Estimates, from a fitted model

compound | ML-estimated elastic stiffness c_44 [GPa]
Mo5GeB2 | 160
ZrMo2S8 | 20
Tm6Ti7O23 | 100
K5Na3Cr2S3O19 | 15
BaAs2O6 | 31
Ni0.14Au0.86 | 45
cubic ordered Cs0.5K0.5I (#225) | 3.2
RbNa2BiCl6 | 9